Predictions of a model fitted to DFT for real and hypothetical materials.

According to ML-r²SCAN+rVV10, Cs2AuBr5 in I4mm, no. 107 has a hole mass of 1.40 m_0.

According to ML-r²SCAN+rVV10, CsH in Fm-3m, no. 225 has a hole mass of 0.69 m_0.

According to ML-r²SCAN, CaAuAlO4 in P21/c, no. 14 has a hole mass of 2.12 m_0.

At the ML-HSE06 with spin-orbit coupling where it matters, averaged at 300 K, over all directions level, CuSbSe in Pnma, no. 62 shows an average hole effective mass (HSE06) of 0.33 m_0.

According to ML-r²SCAN, Al2MoO4(SiO3)2 in Pnma has a hole mass of 4.3 m_0.

According to ML-r²SCAN+rVV10, EuVN2Cl5 in P-1 has a hole mass of 32 m_0.

At the ML-r²SCAN+rVV10 level, Cs3LuI6 in C2, no. 5 shows a hole mass of 3.14 m_0.

At the ML-r²SCAN level, U3Pd3Sb4 in I-43d shows a hole mass of 3.8 m_0.

According to ML-r²SCAN, HgAl2Se4 in I-4, no. 82 has a hole mass of 1.36 m_0.

At the ML-r²SCAN level, Fr3La(PO4)2 in P-1 shows a hole mass of 11.9 m_0.

According to ML-r²SCAN, Ge5Si3O16 in C2 has a hole mass of 10.3 m_0.

According to ML-r²SCAN+rVV10, C22H20N2O18U2 in P-1, no. 2 has a hole mass of 10.9 m_0.

At the ML-r²SCAN+rVV10 level, B16H26N2S2 in P-1, no. 2 shows a hole mass of 7.6 m_0.

At the ML-r²SCAN+rVV10 level, C2H6N3O4PS in P-1, no. 2 shows a hole mass of 7.9 m_0.

At the ML-r²SCAN level, RbBa3Li7Nb2O12 in P-1, no. 2 shows a hole mass of 5.0 m_0.

According to ML-r²SCAN, SrCa(SO4)2 in R-3, no. 148 has a hole mass of 5.4 m_0.